Rough figures, taken from calculations and perturbed at random.

Approximate r²SCAN (Ansatz, on a learned potential's structure, cutoff ev: 600, mesh ang: 56) segregation energy normalised per defect for the second configuration of the Cu Σ5(310) GB with interstitial C at site 2: -0.36 eV.
Approximate r2SCAN segregation energy normalised per defect for the Ru(10-13) GB with O_i at site 1 and O_i at site 3: -2.0 eV.
Checked the approximate r2SCAN segregation energy normalised per defect for a Σ3(111) grain boundary in Mo with O at interstitial site 2 and got about -2.33 eV.
[approximate r²SCAN (Ansatz, relaxing)] The segregation energy normalised per defect for the Ru (11-22) grain boundary with S at interstitial site 2 is 0.24 eV.
Question: For a (11-23) grain boundary in Ru with its roomy atom taken out and O for its tight atom, what is the segregation energy normalised per defect in approximate r²SCAN (VASP, on a learned potential's structure, cutoff ev: 450, mesh ang: 32, semicore: True)? Answer: about -1.2 eV.
Property: segregation energy normalised per defect; system: a (10-12) grain boundary in Ru with O in hole 1 and O for its roomy atom; approximate r2SCAN value: -1.29 eV.
For the segregation energy normalised per defect of Σ9(221) Ir with S_i at both GB sites 1 and 2, approximate r²SCAN (VASP, on a learned potential's structure, coarse mesh) yields -2.40 eV.
We report the approximate r²SCAN (Ansatz, on a learned potential's structure, coarse mesh) segregation energy normalised per defect for a (10-13) grain boundary in Ru with C in hole 1 and S for its roomy atom as about -1.5 eV.
The approximate r²SCAN (Ansatz, on a learned potential's structure, mesh ang: 32) data give the segregation energy normalised per defect for a Σ3(112) grain boundary in Mo with O at interstitial site 1 as -2.02 eV.
The segregation energy normalised per defect obtained with approximate r²SCAN (Ansatz, on a learned potential's structure, mesh ang: 32) for the Ru (10-12) grain boundary with C at interstitial site 3 is about 0.40 eV.
Within approximate r2SCAN, the segregation energy normalised per defect for a Σ11(113) GB in Co with substitutional Si at the compressed site comes to -0.32 eV.
Using approximate LDA (Quantum ESPRESSO, on a learned potential's structure, mesh ang: 32), we find that the segregation energy normalised per defect for a (10-13) grain boundary in Ru with S for its roomy atom is -0.81 eV.
The approximate r²SCAN (Ansatz, relaxing) prediction for the segregation energy normalised per defect of the second variant of the Σ17(223) grain boundary in copper with one silicon atom in each of interstices 1 and 2 is about 0.08 eV.
Applied to a Σ17(410) grain boundary in Cu with S in hole 1 and S in hole 3, approximate r2SCAN gives the segregation energy normalised per defect as about -1.35 eV.
Approximate r2SCAN puts the segregation energy normalised per defect for a Σ3(111) GB in Rh with Cl and F co-segregated to the large- and small-volume substitutional sites, respectively, in a 3-fold supercell at -1.24 eV.
For the segregation energy normalised per defect for a (10-15) grain boundary in Ru, second form, with O in hole 3, the approximate LDA (VASP, on a learned potential's structure) value is about -2.62 eV.
